# Learned estimates of DFT results for known or invented materials (not simulated directly)

Within ML-r²SCAN, WRu4Al3 (I4/mmm) is found to have a bulk resistivity at room temperature of 14.1 μΩ-cm.
Within ML-PBEsol+SOC, Ir<sub>2</sub>La (P6<sub>3</sub>/mmc) is found to have a bulk resistivity at room temperature of 94 μΩ-cm.
Within ML-GGA-PBEsol, Pt<sub>2</sub>Ni<sub>2</sub>VAl<sub>3</sub> (P4/mmm) is found to have a bulk resistivity at room temperature of 28.2 μΩ-cm.
Within ML-r²SCAN, TiMn3RuP4 (C2/m) is found to have a bulk resistivity at room temperature of 107 μΩ-cm.
PtIr<sub>3</sub> (R-3m) was studied in ML-PBEsol+SOC, where its bulk resistivity at room temperature equals 8.7 μΩ-cm.
Within ML-r²SCAN, Ta3Te4 (P63/m) is found to have a bulk resistivity at room temperature of 275 μΩ-cm.
CrWY<sub>2</sub>C<sub>3</sub> (Cm) was studied in ML-r²SCAN, where its bulk resistivity at room temperature equals 65 μΩ-cm.
Within ML-r²SCAN, Ir<sub>7</sub>Zr<sub>24</sub>TmS<sub>8</sub> (Cmcm) is found to have a bulk resistivity at room temperature of 133 μΩ-cm.
Within ML-GGA-PBEsol, Ru<sub>3</sub>Ti<sub>9</sub>Li<sub>4</sub>O<sub>24</sub> (Cmmm) is found to have a bulk resistivity at room temperature of 109 μΩ-cm.
Within ML-r²SCAN, FeTaHf (I4mm) is found to have a bulk resistivity at room temperature of 19.1 μΩ-cm.
Within ML-r²SCAN, Zn<sub>11</sub>Eu (I4<sub>1</sub>/amd) is found to have a bulk resistivity at room temperature of 21.6 μΩ-cm.
Within ML-r²SCAN, Be<sub>3</sub>Ni<sub>2</sub>Si (P-3m1) is found to have a bulk resistivity at room temperature of 10.8 μΩ-cm.
Sn<sub>4</sub>Co<sub>3</sub>Ge<sub>3</sub> (Im-3m) was studied in ML-GGA-PBEsol, where its bulk resistivity at room temperature equals 47 μΩ-cm.
Within ML-r²SCAN, HfHo (Pmma) is found to have a bulk resistivity at room temperature of 77 μΩ-cm.
Within ML-r²SCAN, ZrSiO (P4/nmm) is found to have a bulk resistivity at room temperature of 22.5 μΩ-cm.
Within ML-r²SCAN, Ga<sub>2</sub>La<sub>2</sub>Si (Cmcm) is found to have a bulk resistivity at room temperature of 68 μΩ-cm.
orthorhombic HoNiGa4 (Cmcm) was studied in ML-r²SCAN, where its bulk resistivity at room temperature equals 22.1 μΩ-cm.
YTi2Al20 (Fd-3m) was studied in ML-r²SCAN, where its bulk resistivity at room temperature equals 35.7 μΩ-cm.
Nb<sub>2</sub>ZrP<sub>2</sub> (R-3m) was studied in ML-r²SCAN, where its bulk resistivity at room temperature equals 28.1 μΩ-cm.
Ag<sub>3</sub>GePd<sub>2</sub> (Immm) was studied in ML-r²SCAN, where its bulk resistivity at room temperature equals 10.9 μΩ-cm.
Within ML-r²SCAN, TiV4In2C3 (R-3m) is found to have a bulk resistivity at room temperature of 31.8 μΩ-cm.
Within ML-r²SCAN, FeNb<sub>4</sub>Si (I422) is found to have a bulk resistivity at room temperature of 105 μΩ-cm.
IrSr<sub>2</sub>C (Immm) was studied in ML-GGA-PBEsol, where its bulk resistivity at room temperature equals 10.9 μΩ-cm.
ZrGe3 (I4/mmm) was studied in ML-PBEsol+SOC, where its bulk resistivity at room temperature equals 22.8 μΩ-cm.